{"formula": "CoNi₂In₃", "sg": "Cmmm, orthorhombic", "xc": "ML-r²SCAN", "highest plasma frequency [eV]": 4.8}
{"formula": "Mg₅Au", "sg": "P-62m, hexagonal", "xc": "ML-r²SCAN", "highest plasma frequency [eV]": 6.5}
{"formula": "ErMn₃", "sg": "R-3m, rhombohedral", "xc": "ML-r²SCAN", "highest plasma frequency [eV]": 1.5}
{"formula": "NdAuBi", "sg": "P6₃/mmc, hexagonal", "xc": "ML-r²SCAN", "highest plasma frequency [eV]": 1.3}
{"formula": "Sr₅Ga₂Ge", "sg": "I4/mcm, tetragonal", "xc": "ML-r²SCAN", "highest plasma frequency [eV]": 1.9}
{"formula": "Ta₇SiNi₁₁Ge₁₀", "sg": "Pnma, orthorhombic", "xc": "ML-r²SCAN", "highest plasma frequency [eV]": 2.1}
{"formula": "CuMg3", "sg": "R-3m", "xc": "ML-r2SCAN+rVV10", "highest plasma frequency [eV]": 6.5}
{"formula": "DyFe₂Ge₂", "sg": "I4/mmm, tetragonal", "xc": "ML-r²SCAN", "highest plasma frequency [eV]": 4.3}
{"formula": "Hf₂ZnGe₃", "sg": "Pnma, orthorhombic", "xc": "ML-r²SCAN", "highest plasma frequency [eV]": 2.9}
{"formula": "Ti2Ga", "sg": "P63/mmc", "xc": "ML-r²SCAN", "highest plasma frequency [eV]": 3.7}
{"formula": "YCu₂Sb₂", "sg": "I4/mmm, tetragonal", "xc": "ML-r²SCAN", "highest plasma frequency [eV]": 5.4}
{"formula": "Mg2FeAl3", "sg": "P4/mmm", "xc": "ML-r²SCAN", "highest plasma frequency [eV]": 5.0}
{"formula": "PrZn₂Ga₂", "sg": "I4/mmm, tetragonal", "xc": "ML-r²SCAN", "highest plasma frequency [eV]": 5.6}
{"formula": "La₄Ga₇CuAgN₇", "sg": "I4/mmm, tetragonal", "xc": "ML-r²SCAN", "highest plasma frequency [eV]": 3.8}
{"formula": "GdPd₆Ir", "sg": "C2/m, monoclinic", "xc": "ML-r²SCAN", "highest plasma frequency [eV]": 3.8}
{"formula": "Pt₉Al₂Sb", "sg": "P4/mmm, tetragonal", "xc": "ML-r²SCAN", "highest plasma frequency [eV]": 2.6}
{"formula": "Sr5Ga5Bi", "sg": "Pmmn", "xc": "ML-r²SCAN", "highest plasma frequency [eV]": 1.4}
{"formula": "CuUSe₄", "sg": "C2/m, monoclinic", "xc": "ML-r2SCAN+rVV10", "highest plasma frequency [eV]": 3.1}
{"formula": "Mg₅Hf₃", "sg": "P-6m2, hexagonal", "xc": "ML-r²SCAN", "highest plasma frequency [eV]": 3.6}
{"formula": "ScHf3Se8", "sg": "C2/m", "xc": "ML-r2SCAN+rVV10", "highest plasma frequency [eV]": 2.6}
{"formula": "Cu₆AlSi", "sg": "Pmm2, orthorhombic", "xc": "ML-r²SCAN", "highest plasma frequency [eV]": 8.0}
{"formula": "TaRuIrPt", "sg": "Pmmm, orthorhombic", "xc": "ML-r²SCAN", "highest plasma frequency [eV]": 5.7}
{"formula": "WMn₃Pd₁₂", "sg": "P4/mmm, tetragonal", "xc": "ML-r²SCAN", "highest plasma frequency [eV]": 3.5}
{"formula": "La₆Sn₂NF", "sg": "Imma, orthorhombic", "xc": "ML-r2SCAN+rVV10", "highest plasma frequency [eV]": 3.2}
{"formula": "Ti4Ga3Cu", "sg": "P4/mmm", "xc": "ML-r²SCAN", "highest plasma frequency [eV]": 4.5}
{"formula": "AlZn6Pd2Pt", "sg": "Cmce", "xc": "ML-r²SCAN", "highest plasma frequency [eV]": 6.1}
{"formula": "AlCuSi₆", "sg": "C2/m, monoclinic", "xc": "ML-r²SCAN", "highest plasma frequency [eV]": 2.6}
{"formula": "Ge₂Hf", "sg": "P-3m1, trigonal", "xc": "ML-r²SCAN", "highest plasma frequency [eV]": 5.9}
{"formula": "FeNiPt6", "sg": "P4/mmm", "xc": "ML-r²SCAN", "highest plasma frequency [eV]": 5.9}
{"formula": "Sr₄BeZn₆NiAs₈", "sg": "P-4m2, tetragonal", "xc": "ML-r²SCAN", "highest plasma frequency [eV]": 3.1}
{"formula": "LaTiMn₃SbPt₄", "sg": "Pm, monoclinic", "xc": "ML-r²SCAN", "highest plasma frequency [eV]": 2.8}
{"formula": "Ti₅CuGa₂", "sg": "R3m, rhombohedral", "xc": "ML-r²SCAN", "highest plasma frequency [eV]": 2.0}